Machine-learning estimates for materials that may not exist (not calculations)

ML-HSE06 with spin-orbit coupling run on HgCd3Se4 (P-43m, cubic) finished: predicted band gap = 0.95 eV
ML-HSE06 run on Fr3Cs3La4In2O12 (P-1, triclinic) finished: predicted band gap = 3.76 eV
ML-HSE06 run on Ca2MnV6O18 (P21, monoclinic) finished: predicted band gap = 2.79 eV
ML-HSE06 run on KLuO2 (P63/mmc, hexagonal) finished: predicted band gap = 5.43 eV
ML-HSE06 run on MnZrF6 (C2/m, monoclinic) finished: predicted band gap = 5.78 eV
ML-HSE06 run on KBiTe2 (I4/mcm) finished: predicted band gap = 1.05 eV
ML-HSE06 run on Cu3AgBi3AsO14 (C2/m, monoclinic) finished: predicted band gap = 0.75 eV
ML-HSE06 run on C12H25NO5 (P1, triclinic) finished: predicted band gap = 6.84 eV